Machine-learning estimates, not calculations

The first-neighbour pair formed by La occupying one Hf site and the Cr interstitial in HfZrO4 in Pc (an ordered alloy) was studied in ML-HSE06, where its charge-neutral pair binding energy equals 3.5 eV.
Within ML-predicted r2SCAN, Ge(i) in the +2 charge state in Y2O3 in Ia-3 (bixbyite) is found to have a kinetic barrier to long-range diffusion of 1.5 eV.